Machine-learning estimates, not calculations

{"compound": "diamond cubic Si", "space_group": "Fd-3m", "system": "complex of the Si vacancy and a C interstitial", "method": "ML-HSE06", "remark": "shallow levels aren't counted", "ε(0/-1) − E_V [eV]": 0.93}
{"compound": "beta-Ga2O3", "space_group": "C2/m", "system": "interstitial Co beside Ti in place of one Ga atom", "method": "ML-estimated HSE06", "binding energy with the Fermi level at mid-gap [eV]": -0.9}
{"compound": "ferroelectric orthorhombic HfO2", "system": "arsenic on the hafnium site paired with tungsten at a hafnium site", "method": "ML-predicted HSE06", "defect-pair binding energy for As_Hf(-1) + W_Hf(+1) → As_Hf–W_Hf(0) [eV]": 0.52}
{"compound": "bixbyite In2O3", "space_group": "Ia-3", "system": "Na in place of one In atom paired with a Si_In substitution", "method": "estimated HSE06", "binding energy (attraction positive) for Na_In(-1) + Si_In(+1) → Na_In–Si_In(0) [eV]": 1.15}
{"compound": "C", "space_group": "Fd-3m", "system": "nearest-neighbor pair of a Fe_i interstitial and Al in place of one C atom", "method": "surrogate HSE06", "stabilization energy of the pair in Al_C(-1) + Fe_i(+1) → Al_C–Fe_i(0) [eV]": 1.72}
{"compound": "4H-SiC", "space_group": "P63mc", "system": "As in place of one Si atom paired with Sb on the C site", "method": "ML-predicted HSE06", "remark": "shallow levels aren't counted", "CBM-referenced depth of ε(+2/0) [eV]": 0.38}
{"compound": "crystalline InGaZnO4, with Ga and Zn ordered in rows", "system": "complex of substitutional Ti on the Ga sublattice and a Co_i interstitial", "method": "ML-HSE06", "binding energy (attraction positive) for Ti_Ga(+1) + Co_i(+2) → Ti_Ga–Co_i(+3) [eV]": -0.74}
{"compound": "2H-AlN", "system": "first-neighbour pair formed by S substituting for N and the Cr interstitial", "method": "surrogate HSE06", "remark": "shallow levels aren't counted", "+1/0 level relative to the VBM [eV]": 4.74}
{"compound": "zinc-blende GaAs", "system": "nearest-neighbor pair of Y in place of one Ga atom and substitutional W on the Ga sublattice", "method": "ML-estimated HSE06", "complex binding energy for total charge +3 [eV]": 0}
{"compound": "rutile GeO2", "space_group": "P42/mnm", "system": "P_O-Sb_Ge pair", "method": "ML-HSE06", "binding energy (positive if they attract) (P_O(0) + Sb_Ge(+1) → P_O–Sb_Ge(+1)) [eV]": 0.17}
{"compound": "h-BN", "space_group": "P63/mmc", "system": "single Ti atom replacing B directly beside a single Ni interstitial", "method": "estimated HSE06", "remark": "shallow levels aren't counted", "transition level above valence band (+1/0) [eV]": 2.78}
{"compound": "HfZrO4", "space_group": "Pc", "system": "lithium substituting for hafnium next to zinc replacing a zirconium atom, an ordered alloy", "method": "surrogate HSE06", "remark": "shallow levels aren't counted", "transition level for -2/-3 relative to the VBM [eV]": 1.77}